Estimated by a model fitted to DFT

Task: estimate the surrogate HSE06 result for vacancy-mediated Fe diffusion in SiC in P63mc (4H, on C's site, paired with a vacancy of C, charge +2).
Answer: kinetic barrier to long-range diffusion 5.64 eV